4H-SiC covered by a-Ta<sub>0.9</sub>Hf<sub>0.1</sub>O<sub>2.45</sub> by ML-r2SCAN with hybrid band edges (remark: a learned potential made the glass; this method failed a lab check) => electron barrier height 0.37 eV
InAs covered by a-Si<sub>0.6</sub>Al<sub>0.4</sub>O<sub>1.8</sub> by ML-r2SCAN with hybrid band edges (remark: a learned potential made the glass; this method failed a lab check) => electron barrier height 4.83 eV